Values estimated by a neural network for known or invented materials (not first-principles results)

ordered Bi2S1.5Se1.5 (11-20) [R3m] | an ML model of the study of adsorption in HSE06+D4 (starting from r2SCAN+rVV10's structures) | adsorption energy of CO by HSE06+D4: -0.33 eV